Task: estimate the ML-DFT-r2SCAN result for the (100) surface of FeVO4 (space group I41md).
Answer: ionisation energy 7.11 eV

Q: What does ML-r2SCAN+rVV10 give for the (0001) surface of Rb2O (space group P-3m1)?
A: The ionisation energy is 1.51 eV.

Task: estimate the ML-r2SCAN+rVV10 result for the (0001) surface of TbSiTe3 (space group R-3) (remark: 4f levels left out).
Answer: ionisation energy 5.99 eV

Q: What does ML-r2SCAN+rVV10 give for the (001) face of As2 Cl2 Zn1 (space group P2/m)?
A: The ionisation energy is 6.00 eV.

Task: estimate the ML-DFT-r2SCAN result for the (100) face of Bi1 Ga1 Rh2 S6 (space group P2_1/m).
Answer: ionisation energy 5.02 eV

Task: estimate the ML-DFT-r2SCAN result for the (110) face of Li1 Nd2 O6 Ru1 (space group P2_1/c) (remark: 4f levels left out).
Answer: ionisation energy 4.55 eV

Task: estimate the ML-DFT-r2SCAN result for the (100) surface of Na2AgAuO2 (space group Fmmm).
Answer: ionisation energy 3.95 eV

Task: estimate the ML-r2SCAN+rVV10 result for the (111) face of B7 Mg4 O16 Y1 (space group P2_1/m).
Answer: ionisation energy 6.40 eV

Task: estimate the ML-r2SCAN+rVV10 result for the (111) face of As2 In1 K2 Rb1 (space group Cmce).
Answer: ionisation energy 2.53 eV

Q: What does ML-DFT-r2SCAN give for the (210) face of Au1 La1 O6 V2 (space group Pmc2_1)?
A: The ionisation energy is 5.46 eV.

Q: What does ML-DFT-r2SCAN give for the (110) face of In4 Se9 Tl2 (space group P4/m)?
A: The ionisation energy is 5.39 eV.

Task: estimate the ML-r2SCAN+rVV10 result for the (001) face of rhenium(IV) fluoride (ReF4) (space group I4/mmm).
Answer: ionisation energy 7.88 eV

Q: What does ML-DFT-r2SCAN give for the (100) face of Al2 O7 Ru1 Y1 (space group C2/m)?
A: The ionisation energy is 6.01 eV.

Q: What does ML-DFT-r2SCAN give for the (11-2) face of Al2 Ge1 O5 (space group C2/m)?
A: The ionisation energy is 7.48 eV.

Task: estimate the ML-DFT-r2SCAN result for the (10-1) face of Mo1 O6 Rh1 Y1 (space group P2_1/c).
Answer: ionisation energy 5.62 eV

Task: estimate the ML-r2SCAN+D4 result for the (11-20) face of Ag1 Cd2 F5 (space group P3m1).
Answer: ionisation energy 6.48 eV